These calculated values have been blurred a little, so none is exact

* monoclinic HfO₂ (P2₁/c, monoclinic), N-Ti pair (Nᵢ–Ti_Hf): approximate HSE06 (remark: a lower state of Ti_Hf–N_i(-4) may be missing; Ti_Hf–N_i can rearrange into a lower defect; N_i(-3) can rearrange into a lower defect; the host may rearrange around N_i(-3); N_i can rearrange into a lower defect) binding energy (positive if they attract) (Ti_Hf(-1) + N_i(-3) → Ti_Hf–N_i(-4)) -0.06 eV